{"compound": "Ba2SnTeSe5", "space_group": "R-3m, no. 166", "method": "ML-r2SCAN+rVV10", "ΔE_f with SOC [eV atom⁻¹]": -1.18}
{"compound": "RbAg", "space_group": "I4_1/acd, no. 142", "method": "ML-DFT-r2SCAN", "ΔE_f with SOC [eV atom⁻¹]": 0.02}
{"compound": "TlCoUSe3", "space_group": "Cmcm", "method": "ML-r2SCAN+rVV10", "ΔE_f with SOC [eV atom⁻¹]": -0.91}
{"compound": "Tl3InS6", "space_group": "R-3, no. 148", "method": "ML-DFT-r2SCAN", "ΔE_f with SOC [eV atom⁻¹]": -0.32}
{"compound": "Cr2GaP", "space_group": "Pmmn, no. 59", "method": "ML-DFT-r2SCAN", "ΔE_f with SOC [eV atom⁻¹]": -0.26}
{"compound": "Zr5VSb2", "space_group": "I4/mcm", "method": "ML-DFT-r2SCAN", "ΔE_f with SOC [eV atom⁻¹]": -0.56}
{"compound": "Mg2Ga2CoRh2", "space_group": "R-3m, no. 166", "method": "ML-r2SCAN+rVV10", "ΔE_f with SOC [eV atom⁻¹]": -0.44}
{"compound": "Cu2PtRhAu4Se8", "space_group": "C222", "method": "ML-DFT-r2SCAN", "ΔE_f with SOC [eV atom⁻¹]": -0.16}